Rb<sub>5</sub>NaBr<sub>6</sub> (C2/m, no. 12); ML-HSE06; estimated electronic band gap 5.44 eV
BeZnSe2 (Pmn21); ML-DD-r²SCANH with spin-orbit coupling; estimated electronic band gap 3.75 eV
Be<sub>15</sub>CoS<sub>16</sub> (Immm, no. 71); ML-GW (G₀W₀@HSE06); estimated electronic band gap 3.29 eV
Cs3La2PuS8 (C2/m); ML-HSE06; estimated electronic band gap 1.65 eV
KHgBiF<sub>6</sub> (P-31c, no. 163); ML-HSE06; estimated electronic band gap 4.75 eV
Ta<sub>7</sub>VAg<sub>8</sub>At<sub>42</sub>Br<sub>6</sub> (R-3, no. 148); ML-DD-r²SCANH with spin-orbit coupling; estimated electronic band gap 1.26 eV
NaSrPS<sub>4</sub> (Pnma, no. 62); ML-HSE06; estimated electronic band gap 3.43 eV
LuAgSb<sub>2</sub> (P4/nmm, no. 129); ML-HSE06; estimated electronic band gap 0.00 eV